ML-r²SCAN+rVV10 with HSE06 band edges predicts that an orthorhombic IrGe(001)/rhombohedral RbLaO2(10-14) Schottky contact (remark: this method failed a lab check) has a φ_Bp of 3.03 eV.

ML-r²SCAN+rVV10 with HSE06 band edges gives a L10 MnPt(110)/α-SeO2(100) Schottky contact (remark: this method failed a lab check) a φ_Bp of 2.77 eV.

ML-r²SCAN+rVV10 with HSE06 band edges gives a CsCl-type TmTl(110)/orthorhombic Si2CN4(100) Schottky contact (remark: this method failed a lab check; 4f levels left out) a φ_Bp of 3.36 eV.

ML-r²SCAN+rVV10 with HSE06 band edges gives P63/mmc Ti2AlC(0001) on R-3 CaPdF6(01-12) (remark: this method failed a lab check) a φ_Bp of 3.19 eV.

ML-r²SCAN+rVV10 with HSE06 band edges predicts that a hexagonal Zr(0001)/orthorhombic PbO(100) Schottky contact (remark: this method failed a lab check) has a φ_Bp of 2.44 eV.

ML-r²SCAN+rVV10 with HSE06 band edges predicts that a tetragonal TiAl3(112)/tetragonal CuGaTe2(110) Schottky contact (remark: this method failed a lab check) has a φ_Bp of 0.51 eV.

ML-r²SCAN+rVV10 with HSE06 band edges predicts that an orthorhombic LaRh(001)/cubic CaO(100) Schottky contact (remark: this method failed a lab check) has a φ_Bp of 3.72 eV.

ML-r²SCAN+rVV10 with HSE06 band edges predicts that P63mc Ru7B3(10-10) on P42/mnm NiF2(100) (remark: this method failed a lab check) has a φ_Bp of 3.27 eV.

ML-r²SCAN+rVV10 with HSE06 band edges gives Pm-3m HfRu(110) on Cc Cu2SiS3(010), fit 2 (remark: this method failed a lab check) a φ_Bp of 1.34 eV.

ML-r²SCAN+rVV10 with HSE06 band edges predicts that an orthorhombic RuB2(001)/cubic CaO(100) Schottky contact (remark: this method failed a lab check) has a φ_Bp of 3.45 eV.

ML-r²SCAN+rVV10 with HSE06 band edges gives a MAX-phase Ti2AlN(0001)/antifluorite Na2Te(111) Schottky contact (remark: this method failed a lab check) a φ_Bp of 2.85 eV.

ML-r²SCAN+rVV10 with HSE06 band edges predicts that a fcc Cu(110)/rhombohedral KSmS2(10-14) Schottky contact, fit 2 (remark: this method failed a lab check; 4f levels left out) has a φ_Bp of 2.47 eV.